At the ML-r2SCAN+rVV10 with HSE06 band edges level, the tetragonal PrOBr(001)/cubic GaAs(110) heterojunction (remark: 4f levels left out) shows a valence offset (film less substrate) of -2.55 eV.
According to an ML model of a learned potential, Ga–Si–Se glass (8 at.% Ga, 7 at.% Si and 85 at.% Se) has a density of 3.99 g/cm³.
At the ML-r2SCAN level, a neutral Np-site vacancy in NpTi2VIrO10 (P-31c, trigonal) (in the neptunium-rich limit) shows a formation energy of 8.92 eV.
At the ML-r2SCAN+rVV10 with HSE06 band edges level, interstitial Se in Mg4TeSe3 (P-43m) (remark: further charges may be stable) shows a transition level above valence band (+1/0) of 0.52 eV.